Values estimated by a neural network for possibly hypothetical materials (not simulated directly)

crystal; space group; theory; electron effective mass [m_e]
C17H13AgClN3O4S; P-1, triclinic; ML-r²SCAN+rVV10; 6.4